{"formula": "Mo-terminated Mo₃Si (110)/Sr (111) interface", "xc": "ML-r2SCAN+rVV10", "remark": "this method failed a lab check", "work of separation [J/m²]": 2.1}
{"formula": "YS3", "sg": "Cmcm", "xc": "ML-PBEsol with spin–orbit coupling", "phonon-limited resistivity at 300 K [μΩ cm]": 20}
{"formula": "LiCN₅H₂", "sg": "P2₁/c, #14", "xc": "ML-r2SCAN+rVV10", "mean electron effective mass [m_e]": 6}
{"formula": "BaF₂FeO₄P", "sg": "P2₁/c, #14", "xc": "ML-PBEsol+U", "remark": "without LO-TO splitting", "highest zone-center phonon frequency [cm-1]": 1111}
{"formula": "MoAl₅ on top of ZnSe (001)", "xc": "ML-r²SCAN", "interface energy [J/m²]": 0.9}
{"formula": "Au₆CaSn₂", "sg": "P4/mmm, #123", "xc": "ML-r²SCAN", "bulk modulus [GPa]": 89}
{"formula": "Pb₃Ti₈", "sg": "R3̄m, #166", "xc": "ML-r²SCAN", "phonon-limited resistivity at 300 K [μΩ cm]": 168}
{"formula": "PbWO₄ (001)/CuPd (110) interface", "xc": "ML-r2SCAN+rVV10 with HSE06 band edges", "electron barrier [eV]": 1.7}
{"formula": "ordered Cd₀.₇₅Zn₀.₂₅O", "sg": "Cmmm, #65", "xc": "ML-HSE06", "estimated band gap [eV]": 0.9}
{"formula": "Ba8CoN2", "sg": "C2/m", "xc": "ML-r2SCAN+rVV10", "formation energy [eV/atom]": -0.3}
{"formula": "GaN (101̄0)/Os (0001) interface", "xc": "ML-r2SCAN+rVV10 with HSE06 band edges", "electron barrier [eV]": 1.5}
{"formula": "ordered CaCdTe₁.₅S₀.₅", "sg": "C2, #5", "xc": "an ML model of an optimally tuned hybrid with spin-orbit coupling", "estimated band gap [eV]": 3.2}
{"formula": "Cl₈Ge₃K₂", "sg": "C2/m, #12", "xc": "ML-r2SCAN+rVV10", "hole mass [m_e]": 5}
{"formula": "Ca₃SnO (100) (Pm3̄m) on YF₃ (010) (Pnma)", "xc": "ML-r2SCAN+rVV10 with HSE06 band edges", "valence offset (film less substrate) [eV]": 7.0}
{"formula": "1L-PtSe₂/Pd (100)", "xc": "ML-r2SCAN+rVV10", "unrelaxed work of separation [J/m²]": 1.8}
{"formula": "Ag₂SeSiTe₂", "sg": "Cmc2₁, #36", "case": "Si_Ag, at the defect's most favorable μ limit", "xc": "ML-r2SCAN+rVV10 with HSE06 band edges", "remark": "further charges may be stable", "formation energy with Fermi level in mid gap [eV]": 1.8}
{"formula": "AcCs₃O₈V₂", "sg": "P3̄m1, #164", "xc": "ML-r²SCAN", "estimated band gap [eV]": 4.2}
{"formula": "ZrIn", "sg": "Pnma", "xc": "ML-r²SCAN", "formation energy [eV/atom]": -0.3}
{"formula": "(111)-oriented BaTi₃ surface", "sg": "Pm3̄m, #221", "xc": "ML-r²SCAN", "work function [eV]": 2.7}
{"formula": "ordered ZnGe₀.₅Si₀.₅P₂", "sg": "I4̄, #82", "case": "Zn_Ge", "xc": "ML-r2SCAN with HSE06 band edges", "remark": "further charges may be stable", "transition level above valence band (0/-1) [eV]": 0.1}
{"formula": "75HfO₂·14TiO₂·11SiO₂ glass", "xc": "ML-r2SCAN with HSE06's shift", "remark": "a learned potential made the glass; this method failed a lab check", "estimated Tauc gap [eV]": 4.4}
{"formula": "ordered In₀.₈Ga₀.₂As", "sg": "R3m, #160", "xc": "ML-HSE06", "estimated band gap [eV]": 0.3}
{"formula": "As₅₈Sb₂₀S₂₂ glass", "xc": "ML-r2SCAN+D3", "remark": "a learned potential made the glass", "formation energy [eV/atom]": 0.0}
{"formula": "Co₂GeNi", "sg": "P2₁, #4", "xc": "ML-r²SCAN", "bulk modulus [GPa]": 192}